Estimates, from a fitted model

Right, the ML-estimated elastic constant c12 of RbCr$_4$F$_{13}$ is 19.9 GPa.